ML estimates for real and hypothetical materials

Within ML-r²SCAN+rVV10 with HSE06 band edges, monolayer PtTe2 on TiS2 (remark: this method failed a lab check) is found to have an electron barrier of 1.03 eV.
Within ML-r²SCAN, a crystalline Mo₃AlN₄/a-ZrO₂ gate stack (remark: a learned potential made the glass) is found to have a unrelaxed work of separation of 2.53 J/m².
trigonal LaSc₇Au₈Ge₈(10-12) (P3m1) was studied in ML-r²SCAN, where its surface energy equals 1.25 J/m².
Within ML-r²SCAN, orthorhombic BaTaNbSe₄ (Pbcm) (temperature: 300) is found to have a mean lattice thermal conductivity with one isotope of each element at 300 K by the Boltzmann equation in r2SCAN of 3.7 W/(m K).
Within ML-r²SCAN, a Lu₃Tc/a-HfSiO₄ gate stack, with 4.5 interfacial O atoms per nm² (remark: a learned potential made the glass) is found to have a unrelaxed work of separation of 2.90 J/m².
Within ML-r²SCAN, orthorhombic TbRhAl₂(110) (Cmcm) is found to have a work function of 3.13 eV.
Within ML-r²SCAN, Mg7Zr(BO3)6 (R-3) is found to have a bulk modulus of 133 GPa.
monoclinic Ra₅Ru₂O₁₀(010) (Cc) (from the bulk band edges) was studied in ML-r²SCAN+U, where its ionization potential equals 2.97 eV.